# Output of a DFT surrogate for possibly hypothetical materials

compound & symmetry & system & theory & remark & result \\
\hline
monoclinic AsAuO4 & #15 & F dopant on an O site (FO) & ML-r²SCAN with HSE06 band edges & further charges may be stable & (0/-1) charge transition level above the VBM 2.90 eV \\
rhombohedral Ca3IrO6 (calcium iridium oxide) & #148 & - & ML-r²SCAN and HSE06 & - & ε_s 11.8 \\
face-centered cubic Pt(110)/trigonal SrMg2As2(0001) Schottky contact & - & - & ML-r²SCAN+rVV10 with HSE06 band edges & this method failed a lab check & Φ_Bn 0.90 eV \\
trigonal Sc3AgTe5 (scandium silver telluride) & #164 & Ag vacancy defect (VAg) & ML-hybrid DFT (HSE06) & further charges may be stable & (0/-1) charge transition level above the VBM 0.00 eV \\
monolayer WSe2 on NbN(100) & - & - & ML-r²SCAN+rVV10 with HSE06 band edges & this method failed a lab check & Φ_Bn 0.32 eV \\
VN(100)–single-layer ZrNCl interface & - & - & ML-r²SCAN+rVV10 with HSE06 band edges & this method failed a lab check & Φ_Bn 0.09 eV \\
LaInO3/La0.5Y0.5AlO3 interface, (001) orientation, at the in-plane lattice constant of KTaO3 & - & - & an ML model of a dielectric-dependent hybrid with spin–orbit coupling & this method failed a lab check & valence band discontinuity ΔE_v (positive if higher in the first layer) 0.28 eV \\
Er2V2O7 & Fd-3m & - & ML-r²SCAN+U & - & conduction-band effective mass 0.74 m₀ \\
melt-quenched amorphous (Al2O3)0.258(GeO2)0.403(MgO)0.34 & - & - & an ML model of a learned potential & - & ρ 3.23 g/cm^3 \\
orthorhombic Zn-Ni-Ir-Au compound Zn2Ni3IrAu & #68 & - & ML-DFT (r2SCAN) & - & Drude plasma frequency 3.88 eV \\
Pb(100)–single-layer Bi2Se3 interface & - & - & ML-r²SCAN+rVV10 & - & energy per unit area to separate the interface into unrelaxed slabs 0.41 J m-2 \\
Ca2ZnS3 & R32 & Ca vacancy, in the growth that favours it most & ML-r²SCAN with HSE06 band edges & further charges may be stable & defect formation enthalpy with the Fermi energy at midgap 0.43 eV \\
tetragonal Cs2Ca2BiSb (cesium calcium bismuth antimonide) & #99 & temperature: 300 & ML-r²SCAN+rVV10 & - & isotopically pure average lattice thermal conductivity at room temperature (r2SCAN, BTE) 1.16 W/m·K \\
monoclinic Lu2Mo4O15 (lutetium molybdenum oxide) & #14 & (10-2) facet & ML-r²SCAN+U+rVV10 & - & valence band maximum below the vacuum level 8.17 eV \\
melt-quenched amorphous (PbO)0.75(Ta2O5)0.169(Nb2O5)0.081 & - & - & ML-r²SCAN+rVV10 & a learned potential made the glass & elastic modulus 40.7 GPa \\
Y6AuMg5 & Cmmm & (132) surface & ML-DFT (r2SCAN) & - & electron work function 3.51 eV \\
melt-quenched amorphous Nb19As40Se41 & - & - & ML-DFT (r2SCAN) & a learned potential made the glass & static dielectric constant 15.3 \\
trigonal In-Sn compound In2Sn & #164 & - & ML-rev-vdW-DF2 & - & estimated E_g 0.00 eV \\
tetragonal BiZn2AlSe4 (bismuth zinc aluminum selenide) & #121 & - & ML-r²SCAN+rVV10 & - & G 17.7 GPa \\
Si0.5Ge0.5/AlAs0.8125P0.1875 interface, (110) orientation, at the in-plane lattice constant of Ge & - & - & ML-HSE06 with spin–orbit coupling & this method failed a lab check & valence band discontinuity ΔE_v (positive if higher in the first layer) 0.93 eV \\
Bi(0001)–single-layer α-In2Se3 (octahedral In down) interface & - & - & ML-r²SCAN+rVV10 with HSE06 band edges & this method failed a lab check & Φ_Bn -0.43 eV \\
Ag(111)/Ta-ended TaB2(0001) (aluminium diboride structure) interface & - & - & ML-r²SCAN+rVV10 & this method failed a lab check & work of separation W_sep 3.29 J m-2 \\
monoclinic CdLa2O13Sr4Ta2 & #14 & at 300 K & ML-DFT (r2SCAN) & - & isotopically pure lattice thermal conductivity 1.78 W/m·K \\
tetragonal CuGaS2(110)/B1 LiF(100) interface & - & - & ML-r²SCAN+rVV10 with HSE06 band edges & - & valence band discontinuity ΔE_v (positive if higher in the film) 4.76 eV \\
orthorhombic Ti-Pd-Au compound Ti2Pd2Au(131) & #63 & - & ML-DFT (r2SCAN) & - & surface energy per unit area 1.68 J m-2 \\
orthorhombic GeIn4LaO & #63 & - & ML-DFT (r2SCAN) & - & Drude plasma frequency 4.04 eV \\
tetragonal Sr-Au-Fe compound SrAu2Fe2 & #139 & Sr vacancy (Vac_Sr) diffusion, path: the easiest & ML-r²SCAN on a learned potential's paths & - & diffusion barrier 1.36 eV \\
tetragonal B7Cs7Ge10Se24Sn7 & #104 & - & ML-r²SCAN+rVV10 & - & estimated E_g 1.27 eV \\
hexagonal AsGe3La5 & #193 & - & ML-DFT (r2SCAN) & - & Drude plasma frequency 0.36 eV \\
PbTiO3/PbSnO3 on Ba0.5Pb0.5SnO3(001) & - & - & an ML model of a dielectric-dependent hybrid with spin–orbit coupling & this method failed a lab check & valence band discontinuity ΔE_v (positive if higher in the first layer) 0.51 eV \\
orthorhombic ScFeGe (scandium iron germanide) & #62 & Ge and Fe on each other's sites, charge: 0 & ML-DFT (r2SCAN) & - & swap energy ΔE_swap for two nearby atoms 2.03 eV \\
MgSe & P63/m & - & ML-hybrid DFT (HSE06) & - & estimated E_g 3.65 eV \\